Estimates, from a fitted model

# ML-estimated bandgap [eV]; ML-estimated melting point T_m [K]
KHg0.9Zn0.1Sb 0.21 802
TmBe2Bi2 0.31 1345
trigonal SrY0.04Al0.96GeH (P3m1) 0.68 1086
SmNb4BiSb2O18 3.22 1520
Dy4Ge(SeO)4 1.59 1746
Ga2AgPSe2 1.74 1195
Sn4As4Ru 0.44 1008
Li1.8K0.2TiTeO6 3.56 1369